Approximate values from a learned model for possibly hypothetical materials (not first-principles results)

| compound | space group | case | theory | remark | result |
|---|---|---|---|---|---|
| monoclinic SnCdSbP | #9 | point defect Se<sub>P</sub> | ML-DD-RSH-CAM | further charges may be stable | ε(0/−) − E<sub>v</sub> 0.7 eV |
| amorphous Al69As31 oxynitride with 21% N | - | - | ML-r²SCAN | a learned potential made the glass | formation energy per atom -2.4 eV/atom |
| CaAg (001)/SrSnO<sub>3</sub> (001) interface | - | - | ML-r2SCAN+rVV10 with HSE06 band edges | this method failed a lab check | φ<sub>Bn</sub> -0.1 eV |
| a-As–Te–Se–S (51 at.% As, 24 at.% Te, 20 at.% Se and 5 at.% S) | - | - | ML-r2SCAN+D3 | a learned potential made the glass | estimated band gap (tail states excluded) 1.3 eV |
| Cu2SiO3 | P63/m | - | ML-r²SCAN | - | estimated VBM–CBM gap 1.3 eV |
| CdSb2F12 | P-1 | - | ML-r2SCAN+rVV10 | - | m<sub>e</sub>* 0.7 m0 |
| Cu<sub>3</sub>Au (111)–GaS monolayer interface | - | - | ML-r2SCAN+rVV10 | - | unrelaxed separation energy per unit area 0.5 J/m² |
| cubic SnHf<sub>3</sub> | #221 | hafnium–tin anti-site defect pair, charge: 0 | ML-r²SCAN | - | formation energy of a pair of neighbouring anti-site defects 1.5 eV |
| SrP (10-10) covered by SrCN<sub>2</sub> (01-12) | - | - | ML-r2SCAN+rVV10 with HSE06 band edges | - | ΔE<sub>v</sub> (SrCN<sub>2</sub> relative to SrP) -2.5 eV |
| IrPd3Pt12 | P4/mmm | - | ML-r²SCAN | - | plasma energy 5.8 eV |
| hexagonal Ga<sub>2</sub>Sm | #191 | - | ML-r²SCAN | - | ρ(300 K) 34 μΩ-cm |
| FePtP6 | P2/c | temperature: 300 | ML-r²SCAN | - | mean κ<sub>lat</sub> at room temperature with no phonon–isotope scattering (r2SCAN phonon BTE) 26 W/m·K |
| rhombohedral Mo<sub>2</sub>Sc<sub>2</sub>C<sub>3</sub> | #166 | - | ML-r²SCAN | - | ρ(300 K) 48 μΩ-cm |
| orthorhombic IrLaS<sub>3</sub>(100) slab | #62 | from the bulk band edges | ML-r²SCAN | - | ionization energy 5.0 eV |
| LiCuSiSbO6 | P63/m | - | ML-r²SCAN | - | incompressibility 96 GPa |
| Al0.125Ga0.875As0.8125P0.1875/In0.5625Ga0.4375As on InP(001) | - | - | ML-HSE06 + spin-orbit coupling | this method failed a lab check | ΔE<sub>c</sub> (In<sub>0.5625</sub>Ga<sub>0.4375</sub>As relative to Al<sub>0.125</sub>Ga<sub>0.875</sub>As<sub>0.8125</sub>P<sub>0.1875</sub>) -0.4 eV |